Machine-learning estimates, not calculations

At the ML-predicted HSE06 level, Mn substituting for Si paired with Se on the O site in Si2N2O [Cmc21] shows a binding energy (positive if they attract) (Fermi level at the valence band's top) of 0.77 eV.

According to ML-estimated r2SCAN, Si in interstitial configuration in the +2 charge state in cuprite Cu2O has a rate-limiting migration barrier of 0.81 eV.

At the surrogate HSE06 level, the In_Ga substitutional defect adjacent to Lu at a site normally held by Ga in wurtzite GaN shows a binding energy (attraction positive) for In_Ga(0) + Lu_Ga(0) → In_Ga–Lu_Ga(0) of -0.04 eV.

At the estimated HSE06 level, the Mn-on-Si substitution directly beside the Ti-on-Si substitution in β-Si3N4 (remark: shallow levels aren't counted) shows a -1/-2 ionization level above the VBM of 3.26 eV.

At the ML-HSE06 level, the first-neighbour pair formed by Mn at a site normally held by Al and Nb at a site normally held by Al in 2H-AlN shows a binding energy (positive if they attract) (between neutral defects) of 2.55 eV.

At the ML-predicted HSE06 level, In on Hf's site next to interstitial Cu in HfZrO4 [Pc] (an ordered alloy) (remark: shallow levels aren't counted) shows a 0/-2 charge-state transition energy above the VBM of 4.92 eV.

According to ML-estimated HSE06, a Sn atom occupying a C site next to a H interstitial in zinc-blende SiC (remark: shallow levels aren't counted) has a +1/-1 thermodynamic level (from VBM) of 1.93 eV.

At the ML-predicted HSE06 level, a complex of an extra Ni atom between lattice sites and one Fe atom in an interstitial position at nearest-neighbour separation in α-Al2O3 [R-3c] shows a binding energy (positive if they attract) (Fermi level at the valence band's top) of -2.56 eV.

At the estimated HSE06 level, C at a Hf site paired with Ca at a Hf site in monoclinic HfO2 [P21/c] (remark: shallow levels aren't counted) shows a CBM-referenced depth of ε(-4/-6) of 0.19 eV.

At the ML-predicted HSE06 level, F substituting for O next to Nb substituting for In in bixbyite In2O3 [Ia-3] shows an equilibrium binding energy at mid-gap of -0.78 eV.

According to ML-predicted r2SCAN, the -1 state of Cl on interstitial sites in MoS2 [P63/mmc] (bulk 2H) has an activation energy for migration of 0.92 eV.

According to ML-estimated HSE06, the K_Zr-V_O complex in m-ZrO2 has a complex binding energy for total charge -3 of 0.6 eV.

At the surrogate HSE06 level, the Al_B-Cu_i complex in hexagonal BN shows a binding energy (Fermi level at the valence band's top) of 0.51 eV.

According to estimated HSE06, Al replacing a Zn atom paired with Be substituting for Zn in wurtzite ZnO has a binding energy (positive if they attract) (Fermi level at mid-gap) of -0.02 eV.

At the ML-estimated HSE06 level, a silicon atom occupying an arsenic site next to strontium in place of one boron atom in zinc-blende BAs shows a pair binding energy for a Fermi level at the valence band's top of 1.16 eV.

According to estimated HSE06, the nearest-neighbour pair of a single N interstitial and the As_Si substitutional defect in zinc-blende SiGe [F-43m] (an ordered alloy) has a pair binding energy at total charge +1 of 0.14 eV.